Properties predicted by machine learning for possibly hypothetical materials.

Hf3O16Si4Ti (P-4m2) was studied in ML-r2SCAN, where its mean electron effective mass equals 9.7 electron masses.
cubic MgPd(111) on cubic GaP(110) was studied in ML-r²SCAN+rVV10 (remark: this method failed a lab check), where its work of separation equals 1.80 J/m².
Y migration by the vacancy mechanism in Y5Cr2O12 (C2) (charge: 3, path: the easiest) was studied in ML-r²SCAN+U on a learned potential's paths, where its migration barrier equals 2.60 eV.
amorphous Zn54Sn27Ga19 oxide was studied in ML-r²SCAN+rVV10 (remark: a learned potential made the glass), where its formation energy equals -1.72 eV/atom.